All results below come from a machine-learned surrogate that estimates what the named method would give; none is a calculation or measurement. Some random noise has been added.

Estimated interfacial segregation energy (energy at the preferred interface site, taking the semiconductor interior as zero) for Be substituting for Si at the junction of Eu (bcc) and Si(001) (remark: an idealized interface) (ML-r2SCAN): -2.5 eV.
The interface segregation energy (referenced to the dopant inside the semiconductor, negative if the best interface site attracts it) obtained with ML-r2SCAN for an extra Pd atom between lattice sites at the interface that Si(111) forms with ReSi (remark: an idealized interface) is -1.3 eV.
Estimated dopant segregation energy (positive if the dopant prefers the semiconductor interior to every interface site) for a single Pd interstitial at an interface site in the Cr/SiGe(110) stack (remark: an idealized interface) (ML-r2SCAN): -2.13 eV.
What does ML-r2SCAN give for the interface segregation energy (referenced to the dopant inside the semiconductor, negative if the best interface site attracts it) of a substitutional S atom placed at the Pd3Sn-on-SiGe(110) interface (remark: an idealized interface)? -2.0 eV.
Within the ML-r2SCAN approximation, the minimum segregation energy (interface minus semiconductor interior, at the most favourable site) for the amorphous Sn0.6Zn0.4O1.6/Si(001) heterointerface hosting an interstitial Ni atom (remark: an idealized interface; a learned potential made the glass) takes the value about -0.2 eV.
Density functional theory with ML-r2SCAN puts the segregation energy (final minus initial energy as the dopant leaves the semiconductor interior for the best interface site) for substitutional Be on the Si site sitting between the amorphous HfO1.22N0.52 film and the SiGe(001) surface (remark: an idealized interface; a learned potential made the glass) at -0.6 eV.
The ML-r2SCAN functional places the segregation energy (negative when the best interface site is more stable than a site inside the semiconductor) for C at an interstitial site at the boundary between Si(111) and a film of Pt2Ge (remark: an idealized interface) at -2.0 eV.
